Estimated by a model fitted to DFT

{"formula": "MgPd (110) (Pm-3m) on a Mo2C (111) (Pbcn) substrate", "xc": "estimated r²SCAN+rVV10", "work of separation [J m-2]": 2.9}